At the ML-r2SCAN+rVV10 level, P6422 TaSi2(0001) on Fm-3m CaS(100) shows an interface dipole of 1.38 eV.

At the ML-r2SCAN+rVV10 level, Ag2MoO4 (110) covered by BeF2 (10-10) shows an interface dipole of 1.26 eV.

According to ML-r2SCAN+rVV10, CaO (100) covered by Ta3B2 (111) has an interface dipole of 2.98 eV.

At the ML-r2SCAN+rVV10 level, Mg3Sb2 (10-11) covered by Ag2SiO3 (001) shows an interface dipole of 0.83 eV.

According to ML-r2SCAN+rVV10, MgF2 (101) covered by 4H SiC (11-20), lattice match 2 has an interface dipole of 0.92 eV.

According to ML-r2SCAN+rVV10, BiO2 (100) covered by Ag3Sn (100) has an interface dipole of 0.10 eV.

At the ML-r2SCAN+rVV10 level, P21/c MoO2(10-1) on P42/nmc ZrO2(001) shows an interface dipole of 0.05 eV.

According to ML-r2SCAN+rVV10, MoO3 (100) covered by CaTiO3 (001) has an interface dipole of -0.50 eV.

At the ML-r2SCAN+rVV10 level, BaF2 (111) covered by CaSc2O4 (001), lattice match 2 shows an interface dipole of 0.93 eV.

At the ML-r2SCAN+rVV10 level, ScAlN2 (110) [wurtzite (10-10)] covered by Sc5Si3 (10-10) shows an interface dipole of 0.88 eV.

According to ML-r2SCAN+rVV10, Fm-3m Au(110) on I41/amd Mg2NF(001) has an interface dipole of 1.80 eV.

According to ML-r2SCAN+rVV10, Te2SO7 (010) covered by AlN (10-10) has an interface dipole of 0.05 eV.